Estimates, from a fitted model

For each compound: ML-estimated static dielectric constant; ML-estimated band gap E_g [electron-volts]
HfZnO3, 20.2 5.1
Gd2MnCuO6, 19.1 1.3
SrSn0.66Ti0.34O3 (#99), 35.4 3.7
HfSiSe4, 13.3 1.7
LuScO3, 24.1 5.9
Y2TiCoO6 (#14), 22.3 1.9
HgO8PSe2, 11.5 3.9
TaCuNO2, 28.2 1.7